Estimates for ideal, clean interfaces

Crystal; Method; Remark; Result
PrH₂(110) (Fm3̄m)/ZnF₂(100) (P4₂/mnm) junction; surrogate r2SCAN+rVV10; this method failed a lab check: work of separation; work of separation per unit area 1.58 J/m2
C2/m Nb6C5(110) on Pnma Ir2Si(001); surrogate r2SCAN+rVV10; -; work of separation per unit area 4.21 J/m2
P63/mmc Ru(0001) on P63/mmc NiSb(10-11); surrogate r2SCAN+rVV10; -; work of separation per unit area 3.19 J/m2
MgSc₂S₄(110) (Fd3̄m)/BaMoO₄(101) (I4₁/a) junction; surrogate r2SCAN+rVV10; -; work of separation per unit area 0.63 J/m2
MoS₂(0001) (P6₃/mmc)/RbO(001) (Immm) junction; surrogate r2SCAN+rVV10; -; work of separation per unit area 0.33 J/m2
P42/m PdS(001) on Fm-3m SnF3(100); surrogate r2SCAN+rVV10; -; work of separation per unit area 0.45 J/m2
TiN(100) (Fm3̄m)/Cu₂HgSiTe₄(110) (I4̄2m) junction; surrogate r2SCAN+rVV10; this method failed a lab check: work of separation; work of separation per unit area 0.81 J/m2
rock salt-structured LiCl(001) with a Cu₃Au(111) overlayer; surrogate r2SCAN+rVV10; this method failed a lab check: a work of adhesion's change between two substrates; interface separation energy 0.38 J/m2
Cmc21 Si2N2O(100) on C2/m Ga4GeO8(001); surrogate r2SCAN+rVV10; -; work of separation per unit area 2.14 J/m2
Pt₂Si₃(101̄0) (P6₃/mmc)/ZnAl₂Te₄(100) (I4̄) junction; surrogate r2SCAN+rVV10; this method failed a lab check: work of separation; work of separation per unit area 0.49 J/m2
IrO₂(100) (P4₂/mnm)/LaAsTe(001) (Pnma) junction; surrogate r2SCAN+rVV10; this method failed a lab check: work of separation; work of separation per unit area 2.05 J/m2
CoAl(111) (Pm3̄m)/MgGeAs₂(110) (I4̄2d) junction; surrogate r2SCAN+rVV10; this method failed a lab check: work of separation; work of separation per unit area 2.81 J/m2
Co₂FeAl(110) (Fm3̄m)/CoCr₂O₄(110) (Fd3̄m) junction; surrogate r2SCAN+rVV10; this method failed a lab check: work of separation; work of separation per unit area 1.89 J/m2
Pd(100) (Fm3̄m)/AgTaF₆(001) (P4₂/mcm) junction; surrogate r2SCAN+rVV10; this method failed a lab check: work of separation; work of separation per unit area 0.9 J/m2
Pm-3n Nb3Sn(100) on P63/mcm Zr5Si3(10-10); surrogate r2SCAN+rVV10; -; work of separation per unit area 3.68 J/m2
Ti₂N(210) (P4₂/mnm)/Rh(100) (Fm3̄m) junction; surrogate r2SCAN+rVV10; -; work of separation per unit area 5.3 J/m2
Pm-3m NbRh3(111) on I41md NbP(001); surrogate r2SCAN+rVV10; -; work of separation per unit area 4.77 J/m2
Ge(100) (Fd3̄m)/GaAs(100) (F4̄3m) junction; surrogate r2SCAN+rVV10; -; work of separation per unit area 1.3 J/m2
Cr(110) on NaTaO3(010) (orthorhombic perovskite structure); surrogate r2SCAN+rVV10; this method failed a lab check: a work of adhesion's change between two substrates; interface separation energy 0.79 J/m2
ZrO₂(110) (polar orthorhombic hafnia type) with a Bi(0001) overlayer; surrogate r2SCAN+rVV10; this method failed a lab check: a work of adhesion's change between two substrates; interface separation energy 0.48 J/m2
SmRh(111) (Pm3̄m)/WC(101̄1) (P6̄m2) junction; surrogate r2SCAN+rVV10; -; work of separation per unit area 3.69 J/m2
TaN(101̄1) (P6̄m2)/K₂SO₄(001) (Pnma) junction; surrogate r2SCAN+rVV10; this method failed a lab check: work of separation; work of separation per unit area 0.87 J/m2
Na₂Se(110) (Fm3̄m)/Te₃SeO₈(001) (P1̄) junction; surrogate r2SCAN+rVV10; -; work of separation per unit area 0.43 J/m2
B-terminated aluminium diboride-structured AlB₂(0001) with a Nb(110) overlayer; surrogate r2SCAN+rVV10; this method has passed no lab check, and failed one on pairs that react; interface separation energy 5.07 J/m2